Machine-learning estimates, not calculations

With surrogate HSE06, we obtain for a nearest-neighbor pair of Sn in place of one Si atom and substitutional F on the C sublattice in 4H-SiC (remark: shallow levels aren't counted) an energy of the 0/-1 transition below the conduction band bottom of 0.21 eV.
Calculations on the N interstitial in the first coordination shell of the S-on-Ge substitution in Ge-I with ML-HSE06 (remark: shallow levels aren't counted) yield a CBM-referenced depth of ε(+1/0) of 0.21 eV.